compound; method; remark; work of separation [J/m²]
MgO(100) [Fm-3m]/AgScO2(0001) [R-3m] interface; ML-r2SCAN+rVV10; this method failed a lab check; 0.89
Fm-3m InTe(100) on Fm-3m SrS(100); ML-r2SCAN+rVV10; this method failed a lab check; 0.45
Cd(0001) [P63/mmc]/Cd2GeAs4(100) [Pnma] interface, coincidence cell 2; ML-r2SCAN+rVV10; this method failed a lab check; 0.75
WP2(010) [Cmc21]/Ga2AsP(100) [P-4m2] [zincblende (110)] interface; ML-r2SCAN+rVV10; this method failed a lab check; 1.06
Ta2N(0001) [P-31m]/Nb5N6(0001) [P63/mcm] interface; ML-r2SCAN+rVV10; this method failed a lab check; 4.01
R3m BaTiO3(11-20) on I4/mmm Pr2O2Te(102); ML-r2SCAN+rVV10; this method failed a lab check; 1.07
Hf5Te4(110) [I4/m]/Ag2BaSnS4(001) [I222] interface; ML-r2SCAN+rVV10; this method failed a lab check; 0.70
YGe(001) [Cmcm]/CaMg2Sb2(0001) [P-3m1] interface; ML-r2SCAN+rVV10; this method failed a lab check; 1.09
MoSi2(101) [I4/mmm]/PbBr2(100) [Pnma] interface; ML-r2SCAN+rVV10; this method failed a lab check; 0.59
Ge(111) [Fd-3m]/AuSn4(010) [Ccce] interface, coincidence cell 3; ML-r2SCAN+rVV10; this method failed a lab check; 1.37
ScB2(0001) [P6/mmm]/HfO2(101) [P42/nmc] interface; ML-r2SCAN+rVV10; this method failed a lab check; 2.13
TiAl3(112) [I4/mmm]/CdZnTe2(100) [P-4m2] [zincblende (110)] interface; ML-r2SCAN+rVV10; this method failed a lab check; 1.09
Sc2Te3(001) [Fddd]/PbS(110) [Fm-3m] interface; ML-r2SCAN+rVV10; this method failed a lab check; 0.76
R-3m NaYS2(10-14) on I-42d SiO2(110); ML-r2SCAN+rVV10; this method failed a lab check; 1.29
Ni3P(110) [I-4]/InP(100) [F-43m] interface; ML-r2SCAN+rVV10; this method failed a lab check; 2.02
La10Si8O3(10-10) [P6/mmm]/Ge(100) [Fd-3m] interface; ML-r2SCAN+rVV10; this method failed a lab check; 1.96